Estimates, from a fitted model

Columns: ML-estimated modulus of elasticity [GPa]; ML-estimated thermal conductivity [W/(cm K)]; ML-estimated polycrystalline shear modulus [gigapascals]; ML-estimated volume per atom [Å³]; ML-estimated hardness H [gigapascals]
Cd2N, 80 0.089 32.3 16.47 2.5
Li17Ge2C4, 64 0.0493 26.9 13.09 3.3
TaRuSe2O8, 100 0.0260 42.4 13.40 6.0
Cs0.75K4.25NbC8N8, 16 0.0140 6.2 20.5 1.4
Ti8SnGe3C4, 260 0.288 109 13.61 3.2
TiCoBi, 160 0.136 62 18.01 5.1
Ti0.38Nb0.106Ta0.424V0.09C, 505 0.177 211 10.72 35
titanium dicarbide (TiC2), 330 0.435 134 9.55 25